Estimated by a model fitted to DFT

crystal & theory & remark & interfacial work of separation [J/m²] \\
\hline
CsCl-type NdCd (110) on a cubic LaAlO$_{3}$ (110) substrate & estimated r²SCAN+rVV10 & this method failed a lab check: work of separation & 1.89 \\